Learned estimates of DFT results for known or invented materials.

Task: estimate the ML-r²SCAN result for the (101) face of RhKGeO4 [No. 74].
Answer: ionization energy 3.09 eV

Q: What does ML-r²SCAN+rVV10 give for the (001) face of potassium gadolinium scandium sulfide (K2GdScS4) [No. 10]?
A: The ionization energy is 2.11 eV.

Q: What does ML-r²SCAN+rVV10 give for the (001) face of C9H6INO [No. 14]?
A: The ionization energy is 5.51 eV.

Q: What does ML-r²SCAN+U give for the (10-1) surface of Mn3VO4 [P2/c]?
A: The ionization energy is 3.27 eV.

Q: What does ML-r²SCAN give for the (001) surface of In2SiS3 [P-1]?
A: The ionization energy is 5.06 eV.

Q: What does ML-r²SCAN+rVV10 give for the (010) surface of KZnGaSbAs [Pnma]?
A: The ionization energy is 3.55 eV.

Q: What does ML-r²SCAN+rVV10 give for the (110) face of LiTCB [No. 215]?
A: The ionization energy is 9.46 eV.

Q: What does ML-r²SCAN+rVV10 give for the (310) face of Mg3O9Se2 [No. 15]?
A: The ionization energy is 7.63 eV.

Task: estimate the ML-r²SCAN+rVV10 result for the (101) face of AsSeCl [No. 62].
Answer: ionization energy 6.17 eV

Q: What does ML-r²SCAN give for the (001) surface of Y2Hf2O5Se2 [I4/mmm]?
A: The ionization energy is 6.63 eV.

Q: What does ML-r²SCAN give for the (110) surface of LiBaCuSiS4 [I-4]?
A: The ionization energy is 4.13 eV.

Q: What does ML-r²SCAN give for the (122) face of zirconium oxide (Zr8O15) [No. 25]?
A: The ionization energy is 3.66 eV.